compound & space group & system & method & remark & ionization energy [eV] \\
\hline
RbAlTe2 & I-42d & (101) surface & ML-r²SCAN+rVV10 & - & 4.5 \\
BaPSe2F & P-1 & (001)-oriented surface & ML-r²SCAN+rVV10 & - & 5.7 \\
gallium thulium oxide (GaTmO3) & Pnma & (100)-oriented surface & ML-r²SCAN & 4f levels left out & 6.5 \\
Hf2CN4 & P6_3/mmc & (10-10)-oriented surface & ML-r²SCAN & - & 5.6 \\
CsSbTe2 & R3m & (11-20)-oriented surface & ML-r²SCAN+rVV10 & - & 4.1 \\
Ra4Sn3O10 & I4/mmm & (001) surface & ML-r²SCAN & - & 3.7 \\
CuN2O6 & P2/c & (010)-oriented surface & ML-r²SCAN+U+rVV10 & - & 8.0 \\
Rb4ZrSe4 & P42/nmc & (110) surface & ML-r²SCAN+rVV10 & - & 4.3 \\
TlCa2LaCu2O7 & P4/mmm & (103) surface & ML-r²SCAN & - & 4.9 \\
HfAg2PdCl6 & P-62c & (0001) surface & ML-r²SCAN & - & 6.4 \\
Zn4As2Se & P2/m & (001)-oriented surface & ML-r²SCAN+rVV10 & - & 4.8 \\
Na3InBi2 & I-42d & (101) surface & ML-r²SCAN+rVV10 & - & 3.3 \\
intermetallic K3Ag3Bi2 & C2/m & (100)-oriented surface & ML-r²SCAN & - & 2.6 \\
Ca2Mg2SeS3 & I4/m & (001) surface & ML-r²SCAN & - & 5.3 \\
magnesium protactinium oxide (MgPa2O6) & Pnnm & (010)-oriented surface & ML-r²SCAN & - & 6.7 \\
zinc bismuth oxide (ZnBi2O4) & Fd-3m & (100)-oriented surface & ML-GGA-PBEsol & - & 4.8 \\
calcium iron oxide (CaFe2O4) & P2_1 & (10-1)-oriented surface & ML-r²SCAN+U & - & 5.6 \\
sodium thallium tin fluoride (NaTlSnF6) & P312 & (20-21)-oriented surface & ML-r²SCAN & - & 7.6 \\
Ba8Bi3AsSe2 & C2 & (10-1) surface & ML-r²SCAN & - & 3.2 \\
Na2BeF4 & Pnma & (010) surface & ML-r²SCAN+rVV10 & - & 8.1 \\
Bi6Te2MoO15 & Pmmm & (112)-oriented surface & ML-r²SCAN+rVV10 & - & 4.9 \\
SnAl4Sb2Te & P-42m & (100)-oriented surface & ML-r²SCAN & - & 4.9 \\
CdGaAsSe & R3m & (11-20) surface & ML-r²SCAN & - & 5.5 \\
sodium scandium sulfide (Na3ScS3) & P2_1/m & (001)-oriented surface & ML-r²SCAN+rVV10 & - & 4.0 \\
ordered Al0.5Ga0.5Sb & Pmn2_1 & (110)-oriented surface & ML-r²SCAN+rVV10 & - & 4.8 \\
Tl2GeSnSe4 & I-42m & (110)-oriented surface & ML-r²SCAN & - & 4.5 \\
GeB3O6 & P2_1/c & (130)-oriented surface & ML-r²SCAN & - & 7.4 \\
GaSbB2O6 & R-3 & (11-20)-oriented surface & ML-r²SCAN+rVV10 & - & 6.6 \\
potassium cadmium oxide (K6CdO4) & P6_3mc & (0001)-oriented surface & ML-r²SCAN & - & 1.7 \\
sodium lanthanum arsenide (Na3LaAs2) & Ibam & (010)-oriented surface & ML-r²SCAN & - & 3.0 \\
strontium zinc phosphide (Sr2ZnP2) & Cmc2_1 & (130)-oriented surface & ML-r²SCAN & - & 3.2 \\
Ti2O6Te & P2_1/c & (010)-oriented surface & ML-r²SCAN+rVV10 & - & 7.1 \\